Machine-learning estimates, not calculations

At the ML-estimated r²SCAN+rVV10 level, TaC (100) [Fm-3m]/HfO₂ (100) [Pca2₁] (remark: this method failed a lab check: work of separation) shows a work of separation of 1.91 J/m².

According to ML-estimated r²SCAN+rVV10, InAs (110) [F-43m]/IrF₃ (10-14) [R-3c] has a work of separation of 2.33 J/m².

At the ML-estimated r²SCAN+rVV10 level, a RuAl (110) coating on KCl (001) (remark: this method failed a lab check: a work of adhesion's change between two substrates) shows a work of separation of 0.43 J/m².

At the ML-estimated r²SCAN+rVV10 level, P63/mmc PtSb(10-10) on F-43m BAs(110) (remark: this method failed a lab check: work of separation) shows a work of separation of 0.67 J/m².

At the ML-estimated r²SCAN+rVV10 level, WSe₂ (0001) [P6₃/mmc]/AgCl (100) [Fm-3m] shows a work of separation of 0.43 J/m².

According to ML-estimated r²SCAN+rVV10, TiSi₂ (111) [Fddd]/MgAl₂C₂ (0001) [P-3m1] (remark: this method failed a lab check: work of separation) has a work of separation of 1.42 J/m².

At the ML-estimated r²SCAN+rVV10 level, a Cu₃Au (111) coating on NbN (110) (remark: this method has passed no lab check, and failed one on pairs that react) shows a work of separation of 2.85 J/m².

According to ML-estimated r²SCAN+rVV10, La₂O₂Se (0001) [P-3m1]/SrF₂ (111) [Fm-3m] has a work of separation of 1.31 J/m².

At the ML-estimated r²SCAN+rVV10 level, Pm-3n Nb3Te(111) on R-3m Tl2O(0001) (remark: this method failed a lab check: work of separation) shows a work of separation of 1.34 J/m².

According to ML-estimated r²SCAN+rVV10, MoSi₂ (001) [I4/mmm]/NiSi₂ (111) [Fm-3m] has a work of separation of 2.47 J/m².

According to ML-estimated r²SCAN+rVV10, BaTiO₃ (100) [P4mm]/Ba₂ZrS₄ (101) [I4/mmm] has a work of separation of 0.83 J/m².

According to ML-estimated r²SCAN+rVV10, HfIr₃ (111) [Pm-3m]/RuSb₂ (101) [Pnnm] (remark: this method failed a lab check: work of separation) has a work of separation of 3.24 J/m².